Estimates, from a fitted model

For each compound: ML-estimated bulk modulus [gigapascals]; ML-estimated point of fusion [kelvin]; ML-estimated heat of formation [eV/atom]
Ag0.15Au0.85, 160, 1234, 0.00
NaCu2As2, 58, 1031, -0.26
NaAl<sub>0.15</sub>In<sub>0.85</sub>Ge<sub>2</sub>O<sub>6</sub>, 98, 1591, -2.1
SnCl4, 8.1, 290, -1.1
In2Pt2O7, 235, 1700, -1.2
In<sub>0.99</sub>Ga<sub>0.01</sub>N, 130, 1650, -0.09
NiO<sub>3</sub>Si, 141, 1771, -2.4
Na<sub>3</sub>Se<sub>7</sub>, 18.6, 579, -0.57